# Estimates from a network trained on simulations for known or invented materials (not calculations)

## Si5S3 in Cmcm, (221) surface
ML-r²SCAN+rVV10 results
γ_surf: 0.6 J m⁻²